These calculated values have been blurred a little, so none is exact

Task: estimate the approximate HSE06 result for B on C's site next to Sc on Si's site in 4H-SiC (remark: B_C–Sc_Si can rearrange into a lower defect).
Answer: ε(0/-1) measured down from the conduction band edge 1.66 eV

Task: estimate the approximate HSE06 result for a vacancy of Ge next to interstitial F in germanium.
Answer: distance of the +1/0 level below the conduction band 0.49 eV